{"formula": "K2SrO2", "sg": "I4_1/amd", "xc": "ML-hybrid DFT (HSE06)", "high-frequency dielectric constant": 2.83}
{"formula": "Na2H2I", "sg": "C2/c", "xc": "ML-DFT (r2SCAN)", "estimated VBM–CBM gap [eV]": 4.42}